Learned estimates of DFT results for known or invented materials:

Calculations on the orthorhombic Y2HgIn3 (010) surface (Cmmm) with ML-r2SCAN yield a surface energy per unit area of 0.90 J/m².

Calculations on the orthorhombic Na2GeOS2 (110) surface (Cmc21) (from the bulk band edges) with ML-r2SCAN yield an IP of 5.86 eV.

Calculations on a vanadium vacancy (Vac_V) in orthorhombic RbCu2VS4 (Ama2) with ML-HSE06 (remark: further charges may be stable) yield a (−1/0) level relative to the valence band maximum of 1.14 eV.

With ML-r2SCAN, quasi-harmonic to first order, we obtain for monoclinic Mg5O7 (C2/m) a mean linear thermal expansion coefficient at 300 K from r2SCAN of 10.1 ppm/K.

With ML-r2SCAN with HSE06 band edges, we obtain for ScNiGa2 on GaAs(100) (remark: this method failed a lab check) an n-SBH of 0.39 eV.

Calculations on the orthorhombic Zn2TlGeI3 (010) surface (Pmm2) with ML-r2SCAN yield an IP of 5.09 eV.

With an ML model of the study of a defect (r2SCAN, against HSE06's band edges), we obtain for copper in an interstitial position (Cu_i) in tetragonal Be2SiO4 (I-42d) (remark: further charges may be stable) an E_f(defect) at EF = (EV + EC)/2 for the most favorable chemical potentials of 4.59 eV.

With ML-r2SCAN, we obtain for Co5Sb4Sn (P4/mmm) an elastic shear modulus of 62 GPa.